Surrogate-model predictions

β-trisilicon tetranitride (P63/m), nearest-neighbor Ca(Si)–Te(N) pair by ML-DFT-HSE06 (remark: shallow levels aren't counted) -> charge-state transition level (0/-) referenced to the VBM 2.07 eV
wurtzite aluminium nitride, nearest-neighbor Fe(Al)–Li(i) pair by surrogate DFT-HSE06 (remark: shallow levels aren't counted) -> charge-state transition level (0/-) referenced to the VBM 5.52 eV
β-gallium sesquioxide, nearest-neighbor As(O)–C(O) pair by ML-estimated DFT-HSE06 (remark: shallow levels aren't counted) -> charge-state transition level (3+/+) referenced to the VBM 2.34 eV
molybdenite (moly disulfide) (P63/mmc), nearest-neighbor Mg(Mo)–Be(i) pair by ML-estimated DFT-HSE06 (remark: shallow levels aren't counted) -> charge-state transition level (0/-) referenced to the VBM 0.65 eV